# Properties predicted by machine learning for possibly hypothetical materials (not calculations)

ML-r2SCAN predicts that PrBe13 [Fm-3c] has an absorptance averaged over the solar spectrum in the opaque limit of 47.3 %.
ML-r2SCAN gives YCu4P2 [P42/mnm] an absorptance averaged over the solar spectrum in the opaque limit of 51.0 %.
ML-r2SCAN predicts that Al2Au3Co2 [C2/m] has an absorptance averaged over the solar spectrum in the opaque limit of 39.5 %.
ML-r2SCAN gives Sr2Ni4ZnSb3 [P-4m2] an absorptance averaged over the solar spectrum in the opaque limit of 45.0 %.
ML-r2SCAN gives Sc5NiPd4 [P4/mmm] an absorptance averaged over the solar spectrum in the opaque limit of 37.9 %.
ML-r2SCAN predicts that Mo19N27 [P31m] has an absorptance averaged over the solar spectrum in the opaque limit of 55.0 %.
ML-r2SCAN gives Zr12Sn3As3WN7 [Cm] an absorptance averaged over the solar spectrum in the opaque limit of 42.7 %.
ML-r2SCAN gives CrGeGa [I4mm] an absorptance averaged over the solar spectrum in the opaque limit of 46.6 %.
ML-r2SCAN predicts that YHf2Zn [P4mm] has an absorptance averaged over the solar spectrum in the opaque limit of 42.8 %.
ML-r2SCAN predicts that CoMo [Amm2] has an absorptance averaged over the solar spectrum in the opaque limit of 35.1 %.
ML-r2SCAN predicts that HfWTc2 [Fm-3m] has an absorptance averaged over the solar spectrum in the opaque limit of 40.6 %.
ML-r2SCAN gives CaCu3 [P63/mmc] an absorptance averaged over the solar spectrum in the opaque limit of 26.5 %.